Q: What does ML-r²SCAN shifted to the HSE06 gap give for ZnAgGaF6 in Pmn2_1?
A: The predicted onset above band gap is 0.946 eV.

Task: estimate the ML-r²SCAN+rVV10 shifted to the HSE06 gap result for CaSn(CO3)2 in P-1.
Answer: predicted onset above band gap 0.134 eV